| formula | method | remark | result |
|---|---|---|---|
| In<sub>0.25</sub>Al<sub>0.25</sub>Ga<sub>0.5</sub>As–In<sub>0.25</sub>Ga<sub>0.75</sub>As<sub>0.75</sub>Sb<sub>0.25</sub> heterointerface (substrate: InP(001)) | ML-HSE06+SOC | this method failed a lab check | valence band offset of In<sub>0.25</sub>Al<sub>0.25</sub>Ga<sub>0.5</sub>As with respect to In<sub>0.25</sub>Ga<sub>0.75</sub>As<sub>0.75</sub>Sb<sub>0.25</sub> -0.31 eV |
| In<sub>0.6875</sub>Al<sub>0.25</sub>Ga<sub>0.0625</sub>As–GaAs<sub>1−x</sub>Sb<sub>x</sub> (x = 0.9375) heterointerface (substrate: GaSb(001)) | ML-HSE06+SOC | this method failed a lab check | valence band offset of In<sub>0.6875</sub>Al<sub>0.25</sub>Ga<sub>0.0625</sub>As with respect to GaAs<sub>0.0625</sub>Sb<sub>0.9375</sub> -0.58 eV |
| In0.125Ga0.875N/Al0.6875Ga0.3125N on GaN(0001) | ML-HSE06+SOC | this method failed a lab check | valence band offset of In<sub>0.125</sub>Ga<sub>0.875</sub>N with respect to Al<sub>0.6875</sub>Ga<sub>0.3125</sub>N 0.56 eV |
| In0.875Ga0.125As/In0.125Ga0.875As0.125Sb0.875 on GaSb(001) | ML-HSE06+SOC | this method failed a lab check | valence band offset of In<sub>0.875</sub>Ga<sub>0.125</sub>As with respect to In<sub>0.125</sub>Ga<sub>0.875</sub>As<sub>0.125</sub>Sb<sub>0.875</sub> -0.49 eV |